Formula; Space group; System; Functional; Remark; Result
Co₂LaAs₃; Pmmn; -; ML-r2SCAN+rVV10; -; formation energy -0.7 eV/atom
AgIn(SeO4)2; F222; -; ML-r2SCAN+U; -; CBM effective mass 0.4 m_e
non-crystalline In–Ga–Zn–O (24.7 at.% In, 10.7 at.% Ga, 5.8 at.% Zn and 58.8 at.% O); -; -; ML-r2SCAN+rVV10; a learned potential made the glass; formation energy -1.8 eV/atom
non-crystalline Nb–Ti–Ta–O (14.1 at.% Nb, 14.1 at.% Ti, 2.4 at.% Ta and 69.4 at.% O); -; -; ML-r2SCAN with HSE06's shift; "a learned potential made the glass; this method failed a lab check"; predicted Tauc optical gap 4.1 eV
ordered Mg₀.₅Hg₀.₅S; P3m1; neutral vacancy on the S sublattice, at the S-rich extreme; ML-r²SCAN; -; ΔEf 1.7 eV
1L MoSSe (S side down) supported on Ni(111); -; -; ML-r2SCAN+rVV10 with HSE06 band edges; this method failed a lab check; Ec − EF at the interface 0.7 eV
non-crystalline In–Al–Ga–Sn–O (17.6 at.% In, 10.6 at.% Al, 7.1 at.% Ga, 3.9 at.% Sn and 60.8 at.% O); -; -; ML-r2SCAN+rVV10; a learned potential made the glass; E-modulus 119 GPa
ferroelectric orthorhombic ZrO₂(110)/Sr₃P₄(100), coincidence cell 3; -; -; ML-r2SCAN+rVV10 with HSE06 band edges; -; hole barrier from ZrO₂ into Sr₃P₄ -3.5 eV
non-crystalline GaSiSeS (atomic ratio Ga:Si:Se:S = 17:5:26:52); -; -; ML-r2SCAN+D3; a learned potential made the glass; formation energy -0.3 eV/atom
Au₄CaSc₂Y; R3̄m; -; ML-r²SCAN; -; ħω_p 4.4 eV
MgMn2Se4; Fd-3m; -; ML-r²SCAN; -; ħω_p 2.0 eV
Au₃Pd₃Sc₂; Pmmm; -; ML-r²SCAN; -; shear modulus of elasticity 58 GPa
Ce2PoAs2; P-3m1; -; ML-r2SCAN+rVV10; -; hole mass 2.4 m_e
amorphous Ni79Ta8B13; -; -; ML-r²SCAN; "a learned potential made the glass; the modulus is about 15% above a fully relaxed glass's"; E-modulus 134 GPa
non-crystalline SiAsTeS (atomic ratio Si:As:Te:S = 12:20:47:21); -; -; an ML model of a learned potential; -; density 4.3 g/cm3
Ti₃In/a-ZrO₂; -; -; ML-r²SCAN; a learned potential made the glass; unrelaxed work of separation 3.4 J/m^2
β-(In₀.₂₅Ga₀.₇₅)₂O₃/β-Al₀.₅In₀.₂₅Ga₁.₂₅O₃ heterojunction, pseudomorphic on β-Ga₂O₃(2̄01); -; -; an ML model of a dielectric-dependent hybrid + spin-orbit coupling; this method failed a lab check; electron barrier from β-In₀.₅Ga₁.₅O₃ into β-Al₀.₅In₀.₂₅Ga₁.₂₅O₃ 0.4 eV
amorphous SiO2/HfO2 with an oxide layer of 50% Yb and 50% Zr, at 3.6×10¹⁴ cations/cm²; -; -; ML-r²SCAN; "a learned potential made the glass; this method failed a lab check; the HfO2 is largely crystalline"; gate threshold voltage shift -0.15 V
Pt₃Ni₂AlRbO₁₀; Pmm2; vacancy on the O sublattice; ML-r2SCAN with HSE06 band edges; further charges may be stable; (0/-1) charge transition level above the VBM 2.0 eV
MoTi/a-ZrO₂, with 2 interfacial O atoms per nm²; -; -; ML-r²SCAN; "a learned potential made the glass; this method failed a lab check"; metal gate effective work function 3.8 eV
SrSnS3; Pnma; N on S's site; ML-r2SCAN with HSE06 band edges; further charges may be stable; (0/-1) charge transition level above the VBM 0.8 eV
Pt₃CaO₆ (112) surface; Immm; -; ML-r²SCAN; -; surface formation energy 1.2 J/m^2
non-crystalline Si–Ti–Y–O (16.8 at.% Si, 12 at.% Ti, 5.5 at.% Y and 65.8 at.% O); -; -; ML-HSE; a learned potential made the glass; predicted bandgap with tail states 4.5 eV
U₂CN (101̄4) surface; R3̄m; -; ML-r²SCAN; -; r²SCAN ΔE_ads(O) -2.1 eV